This document contains no calculations or measurements, only machine-learned estimates of what each named method would give. Some random noise has been added.

[ML-predicted DFT-HSE06] The complex binding energy (neutral pair from neutral constituents, > 0 is attractive) for the Pd$_{\mathrm{C}}$-Pd$_{\mathrm{i}}$ complex in cubic diamond (carbon) is 4.55 eV.
Using ML-predicted DFT-HSE06, we find that the pair binding energy (positive = bound) for neutral pair from neutral constituents for a vacancy of Ca next to H on F's site in CaF2 (Fm-3m) is 3.48 eV.
The ML-predicted DFT-HSE06 data give the binding energy (positive means attraction) for neutral pair from neutral constituents for H at an interstitial site next to Mn at an interstitial site in zinc selenide as 2.4 eV.
Modelling a complex of a substitutional Ta impurity at the Ti site and a Zr interstitial defect in anatase titanium dioxide (I41/amd) with ML-predicted DFT-HSE06, one finds that the binding energy (positive if they attract) (between neutral defects) is -0.3 eV.
In this work, the binding energy Eb for neutral defects (positive means attraction) for the complex formed by a Ca dopant on a Hf site and a Zr-site vacancy in monoclinic ordered Hf0.5Zr0.5O2 (Pc, an ordered alloy) at the ML-predicted DFT-HSE06 level is 0.0 eV.
This section concerns the Al-Cd pair (AlHf–CdZr) in HfZrO4 (No. 7, alloy in an ordered configuration), whose Eb (neutral defects, isolated defects minus complex) in ML-predicted DFT-HSE06 is 0.2 eV.
Within ML-predicted DFT-HSE06, the binding energy (positive if they attract) (between neutral defects) for Bi on Ge's site next to Sb on Ge's site in alpha-quartz GeO2 (P3121) comes to 1.6 eV.
This section concerns Na on In's site next to interstitial Fe in zinc-blende InP (F-43m), whose binding energy (positive = bound) for neutral pair from neutral constituents in ML-predicted DFT-HSE06 is 2.58 eV.
The ML-predicted DFT-HSE06 result for the association energy (neutral defects, positive means attraction) of the Co-Si pair (Co_i–Si_O) in rutile SnO2 (P42/mnm, No. 136) is about 1.55 eV.
